Estimates, from a fitted model

Columns: ML-estimated elastic constant C11 [GPa]; ML-estimated thermal conductivity k [W/(cm K)]; ML-estimated highest optical mode frequency [cm⁻¹]; ML-estimated volume per atom [Å³]
LaIr<sub>4</sub>Sb<sub>12</sub> (lanthanum iridium antimonide) = 190, 0.0313, 212, 24.1
KTmCl4 = 38.2, 0.0133, 275, 29.5
GdO<sub>0.85</sub>Si<sub>0.15</sub> = 225, 0.052, 397, 16.87
Ce-Mg-Mn compound CeMg<sub>12</sub>Mn<sub>3</sub> = 79, 0.0478, 300, 21.4
Ba<sub>3</sub>CoSb<sub>1.99</sub>As<sub>0.01</sub>O<sub>9</sub> (No. 194) = 174, 0.0218, 759, 14.25
Ca<sub>3</sub>Ti<sub>3</sub>Si<sub>7</sub> (calcium titanium silicide) = 159, 0.146, 419, 18.59
YPt6.36Ga5.64 = 240, 0.193, 266, 16.06
LuAg<sub>3</sub>Cl<sub>6</sub> (lutetium silver chloride) = 41.8, 0.00413, 269, 24.3